# Surrogate-model predictions

Task: estimate the ML-r²SCAN+rVV10 result for C4H8N10O2 (P-1).
Answer: hole mass 7.8 m_e

Q: What does ML-r²SCAN+rVV10 give for La(001) on Mo2N(101) (anti-anatase structure) (remark: this method failed a lab check)?
A: The work of separation is 3.10 J/m².

Q: What does ML-r²SCAN+rVV10 give for R$\bar{3}$ CrCl$_3$(0001)/R$\bar{3}$ MgPdF$_6$(01$\bar{1}$2) (remark: this method failed a lab check)?
A: The work of separation is 0.21 J/m².

Task: estimate the ML-r²SCAN with HSE06 band edges result for Sb on Ge's site in Ca2Ge3O8 (C2/m) (in the growth that favours it most) (remark: further charges may be stable).
Answer: formation energy with Fermi level in mid gap -0.19 eV

Task: estimate the ML-DFT (r2SCAN) result for BaBeSi (P63/mmc).
Answer: resistivity at 300 K 75 μΩ cm

Task: estimate the ML-DFT (r2SCAN) result for CaCs$_5$Ga$_3$H$_3$O$_{37}$P$_{11}$ (P$\bar{1}$).
Answer: static permittivity 6.6

Task: estimate the ML-hybrid DFT (HSE06) result for a B$_\text{i}$ center in AuI$_4$NaO$_{12}$ (P1) (remark: further charges may be stable).
Answer: transition level above valence band (0/-1) 2.92 eV

Q: What does ML-HSE06 + spin-orbit coupling give for the Al$_{0.0625}$Ga$_{0.9375}$As$_{0.25}$P$_{0.75}$/InGaAs (In fraction 0.125) heterojunction (substrate: GaAs(001)) (remark: this method failed a lab check)?
A: The electron barrier from the first layer into the second is -0.29 eV.

Task: estimate the ML-hybrid DFT (HSE06) result for a Ge$_\text{As}$ center in Al$_2$As$_3$Ga (Cc) (remark: further charges may be stable).
Answer: transition level above valence band (0/-1) 0.29 eV

Q: What does ML-DFT (r2SCAN) give for a (010) slab of F$_8$Sr$_3$ (Cm) (from the bulk band edges)?
A: The ionization potential is 7.92 eV.

Q: What does ML-r²SCAN with HSE06's shift give for amorphous B73Ti27 oxide (remark: a learned potential made the glass; this method failed a lab check)?
A: The estimated Tauc gap is 4.63 eV.

Task: estimate the ML-DFT (r2SCAN) result for ZnTe(110) with a Ti$_3$Sb overlayer.
Answer: interface energy 0.42 J/m²

Q: What does ML-r²SCAN+rVV10 give for amorphous Si$_{0.67}$Ga$_{0.27}$Sn$_{0.06}$O$_{1.865}$ (remark: a learned potential made the glass)?
A: The formation energy is -2.62 eV/atom.

Task: estimate the ML-DFT (r2SCAN) result for a (110) slab of CSi (F$\bar{4}$3m) (from the bulk band edges).
Answer: ionization potential 6.12 eV

Q: What does ML-DFT (r2SCAN) give for Zr in Ag at 850 K?
A: The free energy of segregation to grain boundaries is -0.13 eV.

Q: What does ML-DFT (r2SCAN) give for Os and W on each other's sites in TaWOsB (Cmc21) (charge: 0)?
A: The energy to exchange two nearby atoms is 0.61 eV.